Estimates for ideal, clean interfaces

cubic LuMg(100)/cubic CoSi(110) junction / ML-r2SCAN+rVV10 / work of interfacial separation: 3.6 J/m^2
tetragonal Ca4As2O(001)/cubic ScAuSn(100) junction / ML-r2SCAN+rVV10 / work of interfacial separation: 1.5 J/m^2
trigonal Mg3Sb2(0001)/tetragonal CaHBr(001) junction / ML-r2SCAN+rVV10 / work of interfacial separation: 0.3 J/m^2
tetragonal Ta2Ni(110)/orthorhombic Hf3AlN(010) junction / ML-r2SCAN+rVV10 / work of interfacial separation: 4.7 J/m^2
cubic PrMg2(111)/hexagonal YSi2(10-11) junction / ML-r2SCAN+rVV10 / work of interfacial separation: 2 J/m^2
O-terminated PdCoO2(0001) (delafossite type)/CuZn(110) interface / ML-r2SCAN+rVV10 (remark: this method has passed no lab check, and failed one on pairs that react) / work of separation (WoS): 3 J/m^2
hexagonal LaCu2(10-10)/tetragonal MnIr(110) junction / ML-r2SCAN+rVV10 / work of interfacial separation: 3.5 J/m^2
P6/mmm NbB2(10-11) on Fm-3m MgO(100) / ML-r2SCAN+rVV10 (remark: this method failed a lab check: work of separation) / work of interfacial separation: 0.9 J/m^2
tetragonal TlInTe2(211)/tetragonal AgAlSe2(101) junction / ML-r2SCAN+rVV10 / work of interfacial separation: 0.6 J/m^2
orthorhombic Pd2B(110)/hexagonal YSi2(11-20) junction / ML-r2SCAN+rVV10 / work of interfacial separation: 2.4 J/m^2
cubic CuI(110)/orthorhombic BaZnOS(010) junction / ML-r2SCAN+rVV10 / work of interfacial separation: 0.2 J/m^2
orthorhombic YScO3(110)/rhombohedral IrF3(01-12) junction / ML-r2SCAN+rVV10 / work of interfacial separation: 2.2 J/m^2
cubic ScPt3(100)/cubic Al(110) junction / ML-r2SCAN+rVV10 / work of interfacial separation: 4.3 J/m^2
cubic Ni3Si(100)/trigonal PtTe2(0001) junction / ML-r2SCAN+rVV10 / work of interfacial separation: 2.4 J/m^2
orthorhombic CaTi2O4(021)/tetragonal TaRu(111) junction / ML-r2SCAN+rVV10 / work of interfacial separation: 3.8 J/m^2
tetragonal Zr2Si(001)/cubic Ir(111) junction / ML-r2SCAN+rVV10 / work of interfacial separation: 5.5 J/m^2